Estimates only: a machine-learned model predicted what each named method would give, and no value below is a calculation or measurement. Some random noise has been added.

When a layer of silver(001) on a substrate of rock salt-structured zirconium nitride (001) with 0.85 ML of Cl sandwiched between them (remark: this method has passed no lab check, and failed one on pairs that react) is treated with ML-r2SCAN+rVV10, the relaxed adhesion energy (work per area to split the interface, minimized over which surface keeps the impurity) is 1.1 J/m2.
The entry for a film of nickel(001) on titanium dioxide (110) (rutile type) with an amount of B equivalent to 3/4 ML at the interface (remark: not checked against measurements) records the ML-r2SCAN relaxed separation work as 1.03 J/m2.
Next is the cobalt(0001)/titanium dioxide (100) (rutile type) stack with an amount of O equivalent to 0.47 ML between the layers (remark: not checked against measurements), where ML-r2SCAN puts the relaxed work of adhesion at about 0.06 J/m2.
For rhenium(0001) on TaN-terminated tantalum nitride (11-21) (ε-TaN type) with 1.4e15 atoms/cm² of Cr between them (remark: this method has passed no lab check, and failed one on pairs that react), the relaxed work of separation (impurity left on the energetically preferred surface) at the ML-r2SCAN+rVV10 level of theory is 5.0 J/m2.
System: ilmenite-structured zinc metatitanate (0001) coated with AgMg(110), with F at a dose of 6.8e14 cm^-2 at the boundary (remark: not checked against measurements); functional: ML-r2SCAN; relaxed separation work: 1.3 J/m2.
ML-r2SCAN+rVV10 predicts the relaxed work of separation (impurity left on the energetically preferred surface) for the antimony(0001)/Re-terminated rhenium diboride-structured rhenium diboride (0001) junction incorporating 12.9 Ti atoms per square nanometre (remark: this method has passed no lab check, and failed one on pairs that react) to be 2.5 J/m2.
For CuAu(101)/Zr-terminated aluminium diboride-structured zirconium diboride (0001) with H impurities at 1.2e15 cm⁻² between film and substrate (remark: not checked against measurements), we find the ML-r2SCAN relaxed work of separation (impurity left on the energetically preferred surface) to be about 1.35 J/m2.
Modelling the silver(111)-on-Ta-terminated tantalum nitride (10-11) (tungsten carbide type) interface carrying 2.7 F atoms per square nanometre (remark: not checked against measurements) with ML-r2SCAN, one finds that the work of adhesion (energy per area to part the interface into relaxed surfaces, leaving the impurity where the energy is lower) is 1.06 J/m2.
Applied to iridium(111)/rock salt-structured titanium nitride (110) with 11.1 S atoms per square nanometre between film and substrate (remark: this method has passed no lab check, and failed one on pairs that react), ML-r2SCAN+rVV10 gives the relaxed separation energy per unit area as 2.12 J/m2.
ML-r2SCAN+rVV10 predicts the relaxed film-substrate work of separation for the titanium nitride (001)/WC-terminated ζ-Fe2N-structured ditungsten carbide (110) stack with H at 11.3 atoms per nm² between the layers (remark: this method has passed no lab check, and failed one on pairs that react) to be about 1.5 J/m2.
For the relaxed separation energy per unit area for a film of ruthenium aluminide (110) on indium oxide (110) (bixbyite type) with 0.33 ML of O at the interface (remark: not checked against measurements), the ML-r2SCAN value is 1.4 J/m2.
